{"formula": "Ta2Se2S", "sg": "P21/m, #11", "xc": "ML-PBEsol", "electrical resistivity at 300 K [μΩ·cm]": 173}
{"formula": "Y4Al16In5Co8Ag5", "sg": "C2/m, #12", "xc": "ML-r2SCAN", "electrical resistivity at 300 K [μΩ·cm]": 38.4}
{"formula": "Zr9C2N4", "sg": "P-3c1, #165", "xc": "ML-r2SCAN", "electrical resistivity at 300 K [μΩ·cm]": 69}
{"formula": "HfZr3Mn8", "sg": "R3m, #160", "xc": "ML-r2SCAN", "electrical resistivity at 300 K [μΩ·cm]": 58}
{"formula": "Y3Cu4Ge4", "sg": "Immm, #71", "xc": "ML-r2SCAN", "electrical resistivity at 300 K [μΩ·cm]": 20.7}
{"formula": "ZrTi5N5", "sg": "P1, #1", "xc": "ML-r2SCAN", "electrical resistivity at 300 K [μΩ·cm]": 51}
{"formula": "Mg4Ti4In3Ni3Ir", "sg": "Pmm2, #25", "xc": "ML-r2SCAN", "electrical resistivity at 300 K [μΩ·cm]": 98}
{"formula": "LaRh2B2C", "sg": "I4/mmm, #139", "xc": "ML-r2SCAN", "electrical resistivity at 300 K [μΩ·cm]": 14.0}
{"formula": "Ba3Cd7", "sg": "Cmmm, #65", "xc": "ML-PBEsol", "electrical resistivity at 300 K [μΩ·cm]": 93}
{"formula": "TiAu2", "sg": "P6/mmm, #191", "xc": "ML-PBEsol+SOC", "electrical resistivity at 300 K [μΩ·cm]": 28.4}
{"formula": "Hf5N3", "sg": "I4/mcm, #140", "xc": "ML-r2SCAN", "electrical resistivity at 300 K [μΩ·cm]": 62}
{"formula": "MoRh3", "sg": "P63/mmc, #194", "xc": "ML-r2SCAN", "electrical resistivity at 300 K [μΩ·cm]": 19.5}
{"formula": "Ra10Si10O", "sg": "Immm, #71", "xc": "ML-r2SCAN", "electrical resistivity at 300 K [μΩ·cm]": 266}
{"formula": "Zr2SnPdRu4", "sg": "Amm2, #38", "xc": "ML-PBEsol+SOC", "electrical resistivity at 300 K [μΩ·cm]": 61}
{"formula": "Ti3Zr", "sg": "Cmcm, #63", "xc": "ML-PBEsol+SOC", "electrical resistivity at 300 K [μΩ·cm]": 74}
{"formula": "Au2In", "sg": "P-62c, #190", "xc": "ML-PBEsol", "electrical resistivity at 300 K [μΩ·cm]": 12.7}